{"compound": "NbZn3 on 3C-SiC(001)", "method": "ML-r2SCAN with HSE06 band edges", "remark": "this method failed a lab check", "hole injection barrier [eV]": 1.74}
{"compound": "CaZnO2", "space_group": "Pna21", "method": "ML-r2SCAN", "wavenumber of the highest-lying longitudinal polar phonon [cm⁻¹]": 625}
{"compound": "Ra₂ZrSe₄", "space_group": "P2₁/m, #11", "method": "ML-r2SCAN+rVV10", "elastic constant C44 [GPa]": 13.5}
{"compound": "K₃NaFeWO₈", "space_group": "P3m1, #156", "method": "ML-r2SCAN+U", "net magnetization [T]": 0.007}